Properties predicted by machine learning for real and hypothetical materials (not first-principles results)

compound	method	remark	estimated optical band gap E$_g$ from the Tauc plot [eV]
TaLaON glass (24.4 at.% Ta, 12 at.% La, 33.1 at.% O and 30.5 at.% N)	ML-r2SCAN with HSE06's shift	a learned potential made the glass; this method failed a lab check	3.31
amorphous Ta52Nb36Si12 oxide	ML-r2SCAN with HSE06's shift	a learned potential made the glass; this method failed a lab check	4.40
amorphous Sr66Zr34 oxide	ML-r2SCAN with HSE06's shift	a learned potential made the glass; this method failed a lab check	4.85
zirconium barium oxide glass (Zr$_{0.76}$Ba$_{0.24}$O$_{1.76}$)	ML-r2SCAN with HSE06's shift	a learned potential made the glass; this method failed a lab check	5.23
amorphous Ge79Ni17Si4 oxide	ML-r2SCAN with HSE06's shift	a learned potential made the glass; this method failed a lab check	4.56
AlZrON glass (41.4 at.% Al, 2.6 at.% Zr, 33 at.% O and 22.9 at.% N)	ML-r2SCAN with HSE06's shift	a learned potential made the glass; this method failed a lab check	4.19
LaHfYON glass (20.6 at.% La, 12.6 at.% Hf, 8.8 at.% Y, 35.4 at.% O and 22.6 at.% N)	ML-r2SCAN with HSE06's shift	a learned potential made the glass; this method failed a lab check	3.16
La-Ga-O glass (cation ratio La:Ga = 55:45)	ML-r2SCAN with HSE06's shift	a learned potential made the glass; this method failed a lab check	4.72
S-Te-Al glass (32 at.% Te and 18 at.% Al, balance S)	ML-r2SCAN with HSE06's shift	a learned potential made the glass; this method failed a lab check	0.84
AlSiON glass (30.5 at.% Al, 9.6 at.% Si, 49.7 at.% O and 10.2 at.% N)	ML-r2SCAN with HSE06's shift	a learned potential made the glass; this method failed a lab check	5.33
amorphous Sb29As13Si58	ML-r2SCAN with HSE06's shift	a learned potential made the glass; this method failed a lab check	0.78
HfZrSiAlON glass (18.7 at.% Hf, 12.8 at.% Zr, 1.7 at.% Si, 1.4 at.% Al, 58.8 at.% O and 6.5 at.% N)	ML-r2SCAN with HSE06's shift	a learned potential made the glass; this method failed a lab check	4.21